# Predictions of a model fitted to DFT for known or invented materials

| compound | symmetry | case | theory | remark | result |
|---|---|---|---|---|---|
| glassy Zr–Y–Al–O (16.8 at.% Zr, 13.9 at.% Y, 5.9 at.% Al and 63.4 at.% O) | - | - | ML-r2SCAN+rVV10 | a learned potential made the glass | tensile modulus 130 GPa |
| glassy Zn–Sn–Ga–In–O (30.4 at.% Zn, 6.7 at.% Sn, 4 at.% Ga, 3.6 at.% In and 55.3 at.% O) | - | - | ML-r2SCAN+rVV10 | a learned potential made the glass | tensile modulus 104 GPa |
| In$_{0.9}$Sn$_{0.1}$O$_{1.55}$/gallium nitride | - | - | ML-r2SCAN with hybrid band edges | a learned potential made the glass; this method failed a lab check | conduction-band offset ΔE$_c$ (insulator relative to the semiconductor) -1.60 eV |
| Cu1 Mg1 O4 V1 | #63 | N atom occupying an O lattice site (N_O) | ML-r2SCAN with HSE06 band edges | further charges may be stable | (0/-) level relative to the valence band maximum 0.99 eV |
| S$_6$Sb$_3$Sc | P3$_2$21, #154 | - | ML-r2SCAN+rVV10 | - | ΔE$_f$ -0.74 eV/atom |
| CsF$_7$Lu$_2$ | Cmmm, #65 | - | ML-r2SCAN meta-GGA | - | static dielectric constant 7.5 |
| FeKO$_{10}$Po$_4$ | P312, #149 | - | ML-r2SCAN+U and HSE06 | - | static dielectric constant 27.8 |
| BaMnN$_3$Ta | P2$_1$, #4 | paired Mn-on-Ba and Ba-on-Mn antisites, charge: 0 | ML-r2SCAN meta-GGA | - | close anti-site pair energy 3.17 eV |